1. amorphous germanium-selenium-sulfur (10 at.% Ge, 2 at.% Se and 88 at.% S): ML-r2SCAN with HSE06's shift (remark: a learned potential made the glass; this method failed a lab check) predicted Tauc gap 2.40 eV
2. a-(Zr0.87Ge0.13)O2: ML-r2SCAN with HSE06's shift (remark: a learned potential made the glass; this method failed a lab check) predicted Tauc gap 5.10 eV
3. amorphous indium-tellurium-selenium (63 at.% In, 19 at.% Te and 18 at.% Se): ML-r2SCAN with HSE06's shift (remark: a learned potential made the glass; this method failed a lab check) predicted Tauc gap 0.37 eV
4. amorphous indium-tin-germanium-tellurium (57 at.% In, 14 at.% Sn, 15 at.% Ge and 14 at.% Te): ML-r2SCAN with HSE06's shift (remark: a learned potential made the glass; this method failed a lab check) predicted Tauc gap 0.27 eV
5. a-Si-Zr-La-O (cation ratio Si:Zr:La = 43:29:28): ML-r2SCAN with HSE06's shift (remark: a learned potential made the glass; this method failed a lab check) predicted Tauc gap 5.71 eV
6. amorphous silver-germanium-arsenic (45 at.% Ag, 36 at.% Ge and 19 at.% As): ML-r2SCAN with HSE06's shift (remark: a learned potential made the glass; this method failed a lab check) predicted Tauc gap 0.63 eV
7. amorphous germanium-silicon-tellurium-sulfur (14 at.% Ge, 22 at.% Si, 47 at.% Te and 17 at.% S): ML-r2SCAN with HSE06's shift (remark: a learned potential made the glass; this method failed a lab check) predicted Tauc gap 0.98 eV
8. amorphous Si47Pt39Ge14 oxide: ML-r2SCAN with HSE06's shift (remark: a learned potential made the glass; this method failed a lab check) predicted Tauc gap 4.23 eV
9. a-Pb-Te-Bi-Ba-O (cation ratio Pb:Te:Bi:Ba = 54:18:16:12): ML-r2SCAN with HSE06's shift (remark: a learned potential made the glass; this method failed a lab check) predicted Tauc gap 2.87 eV
10. amorphous arsenic-selenium-sulfur (10 at.% As, 11 at.% Se and 79 at.% S): ML-r2SCAN with HSE06's shift (remark: a learned potential made the glass; this method failed a lab check) predicted Tauc gap 2.18 eV
11. a-Al14.7Zr13Ge13O29.6N29.6: ML-r2SCAN with HSE06's shift (remark: a learned potential made the glass; this method failed a lab check) predicted Tauc gap 3.51 eV
12. amorphous Ti-doped La2O3 (8 cation % Ti): ML-r2SCAN with HSE06's shift (remark: a learned potential made the glass; this method failed a lab check) predicted Tauc gap 4.72 eV
13. a-La-Hf-O (cation ratio La:Hf = 63:37): ML-r2SCAN with HSE06's shift (remark: a learned potential made the glass; this method failed a lab check) predicted Tauc gap 5.29 eV
14. a-Ti-Al-Hf-O (cation ratio Ti:Al:Hf = 59:24:17): ML-r2SCAN with HSE06's shift (remark: a learned potential made the glass; this method failed a lab check) predicted Tauc gap 4.15 eV
15. amorphous Si-doped P2O5 (6 cation % Si): ML-r2SCAN with HSE06's shift (remark: a learned potential made the glass; this method failed a lab check) predicted Tauc gap 7.24 eV
16. a-Zr22.9Ga17.3O35.9N23.9: ML-r2SCAN with HSE06's shift (remark: a learned potential made the glass; this method failed a lab check) predicted Tauc gap 3.30 eV
17. a-Nb-La-O (cation ratio Nb:La = 55:45): ML-r2SCAN with HSE06's shift (remark: a learned potential made the glass; this method failed a lab check) predicted Tauc gap 4.58 eV
18. a-Si-P-Ti-B-O (cation ratio Si:P:Ti:B = 38:35:14:13): ML-r2SCAN with HSE06's shift (remark: a learned potential made the glass; this method failed a lab check) predicted Tauc gap 4.50 eV
19. a-(Hf0.57Si0.43)O2: ML-r2SCAN with HSE06's shift (remark: a learned potential made the glass; this method failed a lab check) predicted Tauc gap 5.88 eV
20. amorphous Sb45Se47Te8: ML-r2SCAN with HSE06's shift (remark: a learned potential made the glass; this method failed a lab check) predicted Tauc gap 1.02 eV
21. amorphous magnesium-arsenic-selenium (6 at.% Mg, 50 at.% As and 44 at.% Se): ML-r2SCAN with HSE06's shift (remark: a learned potential made the glass; this method failed a lab check) predicted Tauc gap 1.43 eV
22. a-(Ga0.84B0.1Al0.06)2O3: ML-r2SCAN with HSE06's shift (remark: a learned potential made the glass; this method failed a lab check) predicted Tauc gap 3.63 eV
23. a-B-Ti-Zn-O (cation ratio B:Ti:Zn = 35:34:31): ML-r2SCAN with HSE06's shift (remark: a learned potential made the glass; this method failed a lab check) predicted Tauc gap 4.24 eV
24. a-Nb-Bi-Zr-O (cation ratio Nb:Bi:Zr = 39:33:28): ML-r2SCAN with HSE06's shift (remark: a learned potential made the glass; this method failed a lab check) predicted Tauc gap 3.88 eV